# Machine-learning estimates for known or invented materials (not calculations)

crystal & space group & theory & ΔH$_f$ [eV atom⁻¹] \\
\hline
rhombohedral ordered Hf$_{0.5}$Zr$_{0.5}$TeSe$_4$ & R3 & ML-r²SCAN+rVV10 & -0.7 \\